Calculated results with some random noise added

wurtzite AlN in P63mc, Ge on Al's site next to Mg on Al's site by approximate HSE06 → transition level below conduction band (0/-2) 1.06 eV